Throughout this document, values are a machine-learned model's estimates of what the named functional would produce, not calculations or measurements. Some random noise has been added.

We report the surrogate HSE06 binding energy (drop in energy from two distant neutral defects to one neutral pair) for the nearest-neighbour pair of H occupying one O site and interstitial Mo in hexagonal La2O3 as 3.18 eV.
For the defect binding energy (pair and separate parts all uncharged, positive means bound) for interstitial Cl and one Sn atom in place of a host Mo atom on neighbouring sites in bulk 2H-MoS2, the surrogate HSE06 value is about 0.6 eV.
Surrogate HSE06 puts the pair binding strength (energy by which the neutral pair lies below its separate neutral constituents) for ZnTe with one C atom in an interstitial position sitting right next to the Si_Zn substitutional defect at 2.5 eV.
Turning to Pd on the Ti sublattice and an interstitial Zr atom in adjacent positions in the rutile TiO2 lattice, the surrogate HSE06 pair binding energy (energy of the isolated neutral defects minus that of the neutral pair) amounts to about 3.77 eV.
The surrogate HSE06 functional places the complex binding energy (sum of the two neutral formation energies minus that of the neutral pair) for C at a site normally held by S and one Na atom in an interstitial position in adjacent positions in the bulk 2H-MoS2 lattice at 1.4 eV.
[surrogate HSE06] The defect-pair binding energy for the nearest-neighbour configuration of an interstitial Ru atom and Na at a site normally held by B in bulk hexagonal BN (remark: all defects neutral) is about 7.0 eV.
